Cu(111) on C-ended Ti3AlC(001) (antiperovskite structure) was studied in ML-r2SCAN+rVV10 (remark: this method failed a lab check), where its separation work equals 3.12 J/m². Within ML-HSE06, KTl₂TiCl₆ [P-1, triclinic] is found to have a predicted band gap of 2.64 eV. amorphous P32Te68 was studied in ML-r2SCAN (remark: a learned potential made the glass), where its static relative permittivity equals 30.5. amorphous As73Mg27 oxynitride with 33% N was studied in ML-r2SCAN (remark: a learned potential made the glass), where its energy of formation equals -1.57 eV/atom. Within ML-r2SCAN+rVV10, Cu₂HgSnTe₂S₂ [R-3m, rhombohedral] (remark: without LO-TO splitting) is found to have a highest phonon wavenumber at q = 0 (without LO–TO splitting) of 293 1/cm. LaNF2 [Immm] was studied in ML-r2SCAN, where its electron effective mass equals 1.85 mₑ. Within ML-r2SCAN, the (01-13) surface of BaZnS₂ [P3₁21, trigonal] (from the bulk band edges) is found to have an ionization potential (IP) of 5.45 eV. Within ML-r2SCAN+rVV10, Y₂ZnPo₂Se₂ [P2₁, monoclinic] is found to have an electron effective mass of 0.50 mₑ. Ti₉Ge₄Si₃ [I-42m, tetragonal] was studied in ML-PBEsol, where its shear elastic modulus equals 81 GPa. Within ML-r2SCAN+rVV10, Co2SnAs [P21/c] is found to have a formation energy from the elements of -0.10 eV/atom. Within ML-r2SCAN+rVV10, monolayer h-BN on NbN(100) is found to have an unrelaxed work of separation W_sep of 0.54 J/m². The (001) surface of ScHf₆N₉ [C2/m, monoclinic] was studied in ML-r2SCAN, where its ionization potential (IP) equals 5.09 eV.